Values estimated by a neural network for real and hypothetical materials (not calculations).

crystal; theory; remark; separation work [J m-2]
inverse perovskite Ti3AlN(110) on rhombohedral RbTbSe2(10-14), fit 2; ML-r2SCAN+rVV10; this method failed a lab check; 1.4
Fm-3m NdSe(100) on I-42m Cu2CdGeTe4(001); ML-r2SCAN+rVV10; this method failed a lab check; 1.2
tetragonal Nb5Se4(110) on tetragonal Cr5B3(001); ML-r2SCAN+rVV10; this method failed a lab check; 2.9
Pm-3m PrHg(110) on R-3m RbNdS2(0001); ML-r2SCAN+rVV10; this method failed a lab check; 0.2
fcc Cu(110) on antifluorite Na2Te(110); ML-r2SCAN+rVV10; this method failed a lab check; 1.0
eulytine-type Bi4Ge3O12(110) on orthorhombic LaYO3(100); ML-r2SCAN+rVV10; this method failed a lab check; 1.5
P6/mmm BaAg5(10-10) on P4/nmm ZrSiS(001); ML-r2SCAN+rVV10; this method failed a lab check; 1.0
orthorhombic CaNb2O4(011) on rhombohedral MoS2(0001); ML-r2SCAN+rVV10; this method failed a lab check; 0.8
P-3m1 Ta2C(0001) on I4/mmm Bi2O2Se(101); ML-r2SCAN+rVV10; this method failed a lab check; 2.9
tetragonal InBi(102) on bixbyite Dy2O3(110); ML-r2SCAN+rVV10; this method failed a lab check; 0.7
I4/mcm Mo5Si3(100) on P42/mnm ZnF2(100); ML-r2SCAN+rVV10; this method failed a lab check; 1.5
Pm-3m KMgF3(110) on Fd-3m C(100); ML-r2SCAN+rVV10; this method failed a lab check; 0.7
monoclinic V2O5(001) on monoclinic As2Se3(010), fit 2; ML-r2SCAN+rVV10; this method failed a lab check; 0.2
cubic BaTe(100) on hexagonal MoC(11-20); ML-r2SCAN+rVV10; this method failed a lab check; 1.3
Im-3m Nb(111) on P63/mmc Hf(10-11), fit 2; ML-r2SCAN+rVV10; this method failed a lab check; 4.0
Fm-3m Xe(110) on P4mm PbTiO3(100); ML-r2SCAN+rVV10; this method failed a lab check; 0.2